compound & theory & remark & threshold shift [V] \\
\hline
amorphous SiO$_2$/HfO$_2$ gate stack with 75% Ag–25% In oxide dipole layer & ML-r2SCAN & a learned potential made the glass; this method failed a lab check; the HfO2 is largely crystalline & -0.81 \\